Estimated by a model fitted to DFT

cubic Si (110) covered by orthorhombic perovskite SrNbO3 (100) by ML-predicted r2SCAN+rVV10 (remark: this method failed a lab check: work of separation) → work of separation per unit area 2.18 J m-2
orthorhombic Y3TaO7 (100) covered by cubic ScPtSb (110) by ML-predicted r2SCAN+rVV10 → work of separation per unit area 1.52 J m-2
NiAl (110) deposited on rhombohedral MoB2-structured MoB2 (10−14) by ML-predicted r2SCAN+rVV10 (remark: this method has passed no lab check, and failed one on pairs that react) → interface separation energy 3.23 J m-2
trigonal La2O2S (0001) covered by orthorhombic HfTe5 (010) by ML-predicted r2SCAN+rVV10 (remark: this method failed a lab check: work of separation) → work of separation per unit area 0.31 J m-2
cubic LaMg (100) covered by tetragonal YSi2 (001) by ML-predicted r2SCAN+rVV10 → work of separation per unit area 2.64 J m-2
tetragonal CdZnTe2 (001) [zincblende (100)] covered by hexagonal NbN (10-10) by ML-predicted r2SCAN+rVV10 (remark: this method failed a lab check: work of separation) → work of separation per unit area 0.46 J m-2
R32 Ni3S2(21-31) on Pnma ThSe2(101) by ML-predicted r2SCAN+rVV10 (remark: this method failed a lab check: work of separation) → work of separation per unit area 0.5 J m-2
Hf (0001) deposited on TiSi-ended Mn5Si3-structured Ti5Si3 (0001) by ML-predicted r2SCAN+rVV10 (remark: this method has passed no lab check, and failed one on pairs that react) → interface separation energy 3.69 J m-2
cubic YZn (100) covered by cubic LuMg (100) by ML-predicted r2SCAN+rVV10 → work of separation per unit area 3.33 J m-2
rhombohedral NaHoS2 (0001) covered by monoclinic Ta2Te3 (20-1) by ML-predicted r2SCAN+rVV10 (remark: this method failed a lab check: work of separation) → work of separation per unit area 0.29 J m-2
rhombohedral As (0001) covered by orthorhombic YGe (010) by ML-predicted r2SCAN+rVV10 → work of separation per unit area 1.17 J m-2
TiN (001) deposited on V-ended 211 MAX-structured V2AlC (0001) by ML-predicted r2SCAN+rVV10 (remark: this method has passed no lab check, and failed one on pairs that react) → interface separation energy 3.14 J m-2
monoclinic Bi2In4S9 (100) covered by cubic MgAu (111) by ML-predicted r2SCAN+rVV10 (remark: this method failed a lab check: work of separation) → work of separation per unit area 0.85 J m-2
CrSi2-type TaGe2 (10-10) covered by β-Co (100) by ML-predicted r2SCAN+rVV10 → work of separation per unit area 3.74 J m-2
tetragonal PbTiO3 (100) covered by tetragonal Bi2OS2 (001) by ML-predicted r2SCAN+rVV10 → work of separation per unit area 1.27 J m-2
rhombohedral NaInSe2 (11-20) covered by cubic BaSe (100) by ML-predicted r2SCAN+rVV10 → work of separation per unit area 0.54 J m-2